{"formula": "Ni3Mo2N4", "sg": "Pc", "xc": "ML-r2SCAN", "bulk elastic modulus [GPa]": 262}
{"formula": "body-centered cubic Mo", "case": "dilute Y impurity", "xc": "ML-r2SCAN", "heat of solution with respect to the pure elemental solute [eV]": 1.68}